Er2S4Sr [Pnma, no. 62] by ML-r2SCAN+rVV10 => average lattice thermal conductivity κ_L at 300 K without isotope scattering (Boltzmann transport equation, r2SCAN) 2.97 W/(m K)
β-Al1.25In0.5Ga0.25O3/β-AlIn0.5Ga0.5O3 interface, coherently strained to (001)-oriented β-Al0.75In0.5Ga0.75O3 by an ML model of a dielectric-dependent hybrid + spin-orbit coupling (remark: this method failed a lab check) => electron barrier from β-Al1.25In0.5Ga0.25O3 into β-AlIn0.5Ga0.5O3 -0.29 eV
Sm3IrO7 [Amm2] by ML-r2SCAN => effective mass (holes) 5.9 m_e
SSiTi [P4/nmm, no. 129], neutral point defect Va_S, S-rich regime by ML-r2SCAN+rVV10 => E_f 3.47 eV
Al6Fe3NbTe2 (21-31) [R-3m, no. 166] by ML-r2SCAN => surface energy per unit area 0.66 J/m2
Ag6Cd4Fe3Ga3O16 [P-4, no. 81] by ML-r2SCAN => formation enthalpy -1.20 eV/atom
a-(SnO2)0.82(GeO2)0.12(SiO2)0.06 by ML-r2SCAN+rVV10 (remark: a learned potential made the glass) => ΔE_form -1.78 eV/atom
B solute in Pd at 750 K by ML-r2SCAN => free energy of grain boundary segregation -0.31 eV
a-(HfO2)0.592(Sc2O3)0.118(ZrO2)0.225(Y2O3)0.065 by ML-r2SCAN (remark: a learned potential made the glass) => dielectric constant κ (static) 20.5
CoGa2O8Te [Cmmm, no. 65] by ML-r2SCAN+U => predicted band gap E_g 0.68 eV
a-(Al2O3)0.281(SrO)0.446(Nb2O5)0.158(HfO2)0.115 by ML-r2SCAN+rVV10 (remark: a learned potential made the glass) => ΔE_form -3.25 eV/atom
Cl7CsMg2Rb2 [Pmc21, no. 26] by ML-r2SCAN+rVV10 => effective mass (holes) 4.4 m_e